ML-r2SCAN+rVV10 with HSE06 band edges predicts that the cubic cadmium sulfide (110)/CaGe$_{2}$O$_{5}$(010) interface has an E$_{v}$(CdS) - E$_{v}$(CaGe$_{2}$O$_{5}$) of 1.91 eV. ML-r2SCAN+rVV10 with HSE06 band edges predicts that P-3m1 Pr2O2S(01-11) on P-3m1 Pr2O3(0001) (remark: 4f levels left out) has an E$_{v}$(Pr$_{2}$O$_{2}$S) - E$_{v}$(Pr$_{2}$O$_{3}$) of 0.89 eV. ML-r2SCAN+rVV10 with HSE06 band edges predicts that the potassium zinc fluoride (100)/BST50(110) [perovskite (100)] interface has an E$_{v}$(KZnF$_{3}$) - E$_{v}$(BaSrTi$_{2}$O$_{6}$) of -2.01 eV. ML-r2SCAN+rVV10 with HSE06 band edges predicts that the zinc oxide (11$\bar{2}$0)/barium stannate (100) interface has an E$_{v}$(ZnO) - E$_{v}$(BaSnO$_{3}$) of 0.49 eV. ML-r2SCAN+rVV10 with HSE06 band edges gives the magnesium chloride (0001)/indium phosphide (110) interface an E$_{v}$(MgCl$_{2}$) - E$_{v}$(InP) of -3.59 eV. ML-r2SCAN+rVV10 with HSE06 band edges gives the gadolinium scandate (001)/lanthanum tantalate (100) interface (remark: 4f levels left out) an E$_{v}$(GdScO$_{3}$) - E$_{v}$(LaTaO$_{4}$) of 0.81 eV. ML-r2SCAN+rVV10 with HSE06 band edges gives the gallium arsenide (100)/hafnium disulfide (0001) interface, lattice match 2 an E$_{v}$(GaAs) - E$_{v}$(HfS$_{2}$) of 1.67 eV. ML-r2SCAN+rVV10 with HSE06 band edges gives the RbO(001)/PZT 50/50 (100) [perovskite (110)] interface, lattice match 2 an E$_{v}$(RbO) - E$_{v}$(Pb$_{2}$ZrTiO$_{6}$) of 2.33 eV.